Estimates, from a fitted model

# ML-estimated band gap [eV]; ML-estimated thermal conductivity [W/(m K)]
Br₂IPbRb: 2.37 0.278
LiZr2(VO4)3: 3.10 3.13
F₄Li₂Pt (space group Cmcm, orthorhombic): 3.05 1.88
Rh(IO3)3: 1.90 1.86
Eu0.33V0.67O2S4: 1.47 1.82
CuSi₀.₉₂Sn₀.₀₈H₂O₄: 3.77 3.80
S₅Y₂Zr: 1.70 1.78
BiNaTe₃: 0.44 0.78
Sn₀.₆₆Ge₀.₃₄Se: 0.93 0.90
P₂PbS₇Se₂Tl₆: 1.83 0.306
LaH2.88Cl0.02: 1.97 3.89
Li₀.₅₂Ag₀.₄₈InSe₂: 1.67 1.36
TlGaS₁.₉₄Se₀.₀₆: 2.72 0.76
HC₃SBr₂N: 2.44 1.95
As₂Se₈SnSr₃ (space group Pnma, orthorhombic): 1.14 0.53
SrDy₂Cu₀.₉₄Zn₀.₀₆O₅: 2.31 2.18